Machine-learning estimates, not calculations

CdTe [F-43m], yttrium hopping via vacancies, zinc-blende, on Cd's site, paired with a vacancy of Cd, charge -1 / ML-estimated r2SCAN / diffusion barrier: 1.56 eV
hafnon, HfSiO4, +1 state of the N interstitial / ML-r2SCAN / migration energy: 2.03 eV
rock-salt MgO, diffusing Y interstitials with charge +3 / estimated r2SCAN / kinetic barrier to long-range diffusion: 2.9 eV
tetragonal ZrO2, -6 state of vacancy-mediated Cu_Zr (V_Zr partner) / estimated r2SCAN / migration energy: 2.63 eV